Compound; Space group; Theory; Plasma energy [eV]
LaCu2Zn4; P63/mcm, No. 193; ML-r²SCAN; 4.50
IrNiSb; Pnma; ML-r²SCAN; 3.24